# Values estimated by a neural network for possibly hypothetical materials (not calculations)

Crystal	Symmetry	Functional	Energy by which FM order is favored over the best competing order [meV per magnetic atom]
dicobalt nitride	P6222	ML-DFT-r2SCAN	-43